| Compound | Method | Remark | Electron barrier [eV] |
|---|---|---|---|
| Gd2O3 (110) contacted by VTc (100) | ML-r²SCAN+rVV10 with HSE06 band edges | this method failed a lab check; 4f levels left out | 1.17 |
| hexagonal MoS2 (0001) contacted by TiN (100) | ML-r²SCAN+rVV10 with HSE06 band edges | this method failed a lab check | 0.30 |